Estimates for ideal, clean interfaces

estimated r2SCAN+rVV10 predicts that AgLaOS (001) (P4/nmm) on top of SrS2 (001) (I4/mcm) has an ideal work of separation of 1.12 J/m2.
estimated r2SCAN+rVV10 predicts that TaN (100) (Fm-3m) on top of Mg3Nb6O11 (01-12) (P-3m1) (remark: this method failed a lab check: work of separation) has an ideal work of separation of 2.28 J/m2.
estimated r2SCAN+rVV10 gives MgCl2 (0001) (P-3m1) on top of SiC (100) (F-43m) an ideal work of separation of 0.25 J/m2.
estimated r2SCAN+rVV10 gives LaAlO3 (10-14) (R-3c) on top of ScAlO3 (001) (Pnma) an ideal work of separation of 3.36 J/m2.
estimated r2SCAN+rVV10 gives Pt (100) (Fm-3m) on top of LaCuOS (101) (P4/nmm) (remark: this method failed a lab check: work of separation) an ideal work of separation of 1.93 J/m2.
estimated r2SCAN+rVV10 predicts that Pd (111) on a MnP-type NiGe (210) substrate (remark: this method has passed no lab check, and failed one on pairs that react) has an ideal work of separation of 3.4 J/m2.
estimated r2SCAN+rVV10 predicts that I4/mmm Hf3Te2(001) on P4/mmm TiAl(101) has an ideal work of separation of 1.01 J/m2.
estimated r2SCAN+rVV10 gives TaB2 (10-12) (P6/mmm) on top of TiIr3 (100) (Pm-3m) an ideal work of separation of 5.27 J/m2.
estimated r2SCAN+rVV10 gives CuAu3 (100) (Pm-3m) on top of Ba5Sb4 (100) (Cmce) (remark: this method failed a lab check: work of separation) an ideal work of separation of 1.96 J/m2.
estimated r2SCAN+rVV10 gives Ti2O (10-10) (P-3m1) on top of TbZn (110) (Pm-3m) an ideal work of separation of 3.18 J/m2.
estimated r2SCAN+rVV10 predicts that R-3 CaSnO3(0001) on Pnma SrCaSi(001) has an ideal work of separation of 1.09 J/m2.
estimated r2SCAN+rVV10 predicts that K2O (110) (Fm-3m) on top of MoO3 (100) (Pnma) has an ideal work of separation of 0.82 J/m2.